# Predictions of a model fitted to DFT for materials that may not exist (not first-principles results)

crystal & symmetry & system & theory & remark & result \\
\hline
Na$_{3}$NpZr$_{2}$N$_{6}$ & P$\bar{1}$, triclinic & - & ML-HSE06 & - & estimated band gap 2.16 eV \\
PbSnO3/LaAl0.75In0.25O3 on BaTiO3(001) & - & - & an ML model of a dielectric-dependent hybrid + SOC & this method failed a lab check & electron barrier from the first layer into the second 2.47 eV \\
LaY$_{3}$Ag$_{4}$Se$_{8}$ & P$\bar{1}$, triclinic & - & ML-r2SCAN and r2SCAN+rVV10 & - & electronic permittivity 7.78 \\
Lu$_{2}$Ti$_{9}$Pb$_{3}$O$_{12}$F$_{24}$ & P$\bar{1}$, triclinic & T/K = 300 & ML-r²SCAN & - & isotopically pure lattice thermal conductivity 1.33 W/(m K) \\
film of silver(111) on niobium nitride (001) (rock salt structure) & - & - & ML-r2SCAN+rVV10 & this method failed a lab check & work of separation 1.58 J/m² \\
melt-quenched amorphous 27.7Al$_{2}$O$_{3}$–37.8MgO–27SiO$_{2}$–7.4Sc$_{2}$O$_{3}$ (mol%) & - & - & ML-r²SCAN & a learned potential made the glass & formation energy -3.09 eV/atom \\
BaSiC(001) surface & Pm, monoclinic & - & ML-PBEsol & - & work function 2.32 eV \\
a-Ca$_{64}$Ga$_{30}$La$_{6}$ & - & - & ML-r²SCAN & a learned potential made the glass; the modulus is about 15% above a fully relaxed glass's & Young's modulus 25.6 GPa \\
copper(II) sulfide/germanium(110) Schottky contact & - & - & ML-r2SCAN with HSE06 band edges & this method failed a lab check & electron barrier 0.50 eV \\
Cu$_{2}$V$_{2}$O$_{7}$ & P2$_{1}$/c, monoclinic & - & ML-r2SCAN+U and HSE06 & - & electronic permittivity 4.36 \\
Sr$_{2}$Sn & Pnma, orthorhombic & Sb$_\text{Sn}$ & ML-r2SCAN with HSE06 band edges & further charges may be stable & transition level above valence band (+1/0) 0.57 eV \\
Pd$_{3}$Ag$_{5}$(211) surface & Im$\bar{3}$m, cubic & - & ML-r²SCAN & - & surface energy 1.30 J/m² \\